Rough figures, taken from calculations and perturbed at random

| formula | symmetry | case | functional | remark | result |
|---|---|---|---|---|---|
| GaN | P63mc | interstitial Fe diffusion, wurtzite, charge +2, unpaired electrons: 4 | approximate r2SCAN | - | long-range migration barrier (within the (0 0 1) plane) 1.37 eV |
| GeO2 | P3121 | interstitial Cl carrying total charge -1, α-quartz | approximate r2SCAN | - | migration barrier (along [0 0 1]) 0.15 eV |
| GaP | F-43m | vacancy-mediated N_P (V_P partner) [+1], zinc-blende | approximate r2SCAN | At the lowest form or the saddle a carrier is only weakly bound, and spreads over much of the supercell | long-range migration barrier (in all three dimensions) 1.95 eV |
| GaAs | - | N_As-V_As pair [-1], zinc-blende | approximate r2SCAN | The lowest form's or the saddle's largest moves, in the smaller cell and then in HSE06, add up to over 0.8 Å, so HSE06's value is less sure | diffusion barrier (in all three dimensions) 2 eV |
| Cu2O | Pn-3m | Ca on interstitial sites in the +2 charge state, cuprite | approximate HSE06 | - | migration barrier (in all three dimensions) 0.19 eV |
| AlAs | - | In in interstitial configuration with charge +3, zinc-blende | approximate r2SCAN | - | migration enthalpy (in all three dimensions) 1.35 eV |
| LiTaO3 | - | O-site F with an adjacent O vacancy in charge state +3, rhombohedral | approximate r2SCAN | The guest and the vacancy have formal charges of one sign, so they may repel, and be kept together only by the definition | migration barrier (in all three dimensions) 0.8 eV |
| BeO | P6$_3$mc | vanadium hopping between interstitial positions, wurtzite, 2+ charge state, unpaired electrons: 3 | approximate DFT (r2SCAN) | - | migration barrier within the (0 0 1) plane 1.81 eV |